Machine-learning estimates for real and hypothetical materials

Calculations on glassy hafnium-palladium-nitrogen (70 at.% Hf, 19 at.% Pd and 11 at.% N) with ML-r2SCAN meta-GGA (remark: a learned potential made the glass) yield a formation energy of -0.55 eV atom⁻¹.